## As2 Fe1 K3 in Ibam, no. 72, V_As
ML-r2SCAN+rVV10 with HSE06 band edges results
remark: further charges may be stable
(+/0) CTL above the VBM: 0.98 eV